Estimated by a model fitted to DFT

Crystal & Theory & Remark & Work of separation [J/m²] \\
\hline
W(110) (Im-3m) on hexagonal Pt$_{2}$B(10-10) & ML-r²SCAN+rVV10 & - & 4.63 \\
Sc(0001) on Hf-ended SrHfO3(010) (orthorhombic perovskite structure) & ML-r²SCAN+rVV10 & this method failed a lab check: a work of adhesion's change between two substrates & 1.81 \\